Estimated by a model fitted to DFT

[ML-estimated r2SCAN+rVV10] NaCl-type ThGe(100)/cubic AlSb(100) stack (remark: this method failed a lab check: work of separation): work of separation = 1.46 J/m2
[ML-estimated r2SCAN+rVV10] tetragonal Zr₅Te₄(100)/rhombohedral InSe(0001) stack (remark: this method failed a lab check: work of separation): work of separation = 0.23 J/m2
[ML-estimated r2SCAN+rVV10] rock-salt MgO(100)/cubic InSb(110) stack: work of separation = 0.27 J/m2
[ML-estimated r2SCAN+rVV10] R-3m Ba3Nb2O8(01-12) on P21/c Ca3WO6(10-1): work of separation = 1.27 J/m2
[ML-estimated r2SCAN+rVV10] cubic ThN(110)/cubic TbHg(111) stack: work of separation = 2.52 J/m2
[ML-estimated r2SCAN+rVV10] cubic BaSe(100)/hexagonal PrBr₃(11-20) stack: work of separation = 0.21 J/m2
[ML-estimated r2SCAN+rVV10] P4/nmm Ba2OTe(001) on F-43m BeS(110): work of separation = 0.36 J/m2
[ML-estimated r2SCAN+rVV10] orthorhombic GaO₂H(100)/chalcopyrite AgAlTe₂(110) stack: work of separation = 0.64 J/m2
[ML-estimated r2SCAN+rVV10] V(110)/Zr-terminated aluminium diboride-structured ZrB₂(0001) (remark: this method has passed no lab check, and failed one on pairs that react): work of separation = 4.44 J/m2
[ML-estimated r2SCAN+rVV10] P63/mcm Ti5Si3(10-10) on Pm-3m HoTl(110): work of separation = 2.97 J/m2
[ML-estimated r2SCAN+rVV10] P63/mmc Nb2GaC(0001) on Fdd2 Y3Ge5(011): work of separation = 3.49 J/m2
[ML-estimated r2SCAN+rVV10] hexagonal Mg(0001)/hexagonal Ru(10-10) stack: work of separation = 3.38 J/m2
[ML-estimated r2SCAN+rVV10] hexagonal Sr(0001)/L12 NbIr₃(100) stack: work of separation = 2.66 J/m2
[ML-estimated r2SCAN+rVV10] P63/mmc La(0001) on Fm-3m Rh(110): work of separation = 4.58 J/m2
[ML-estimated r2SCAN+rVV10] Pnma IrSi(011) on P4/mmm FePd(101): work of separation = 3.11 J/m2
[ML-estimated r2SCAN+rVV10] Pm-3m AuZn(110) on R3m NiS(02-21): work of separation = 1.51 J/m2
[ML-estimated r2SCAN+rVV10] K(110)/scheelite-structured PbWO₄(101) (remark: this method failed a lab check: a work of adhesion's change between two substrates): work of separation = 0.76 J/m2
[ML-estimated r2SCAN+rVV10] R-3m RbPrSe2(10-14) on F-43m AlSb(110): work of separation = 0.5 J/m2
[ML-estimated r2SCAN+rVV10] AgMg(110)/CoO-terminated delafossite-structured PtCoO₂(01−11) (remark: this method has passed no lab check, and failed one on pairs that react): work of separation = 2.31 J/m2
[ML-estimated r2SCAN+rVV10] Ca(001)/Si₃N₄(0001) (β-silicon nitride type) (remark: this method failed its lab check): work of separation = 2.24 J/m2
[ML-estimated r2SCAN+rVV10] cubic NbO(110)/tetragonal Pr₂O₂Te(103) stack (remark: this method failed a lab check: work of separation): work of separation = 1.36 J/m2
[ML-estimated r2SCAN+rVV10] D88 Ti₅Si₃(0001)/rhombohedral BaSnF₆(11-20) stack (remark: this method failed a lab check: work of separation): work of separation = 1.95 J/m2
[ML-estimated r2SCAN+rVV10] K(110)/rock salt-structured VC(110) (remark: this method has passed no lab check, and failed one on pairs that react): work of separation = 1.33 J/m2
[ML-estimated r2SCAN+rVV10] cubic Cu₃Au(111)/orthorhombic SrCO₃(001) stack (remark: this method failed a lab check: work of separation): work of separation = 0.44 J/m2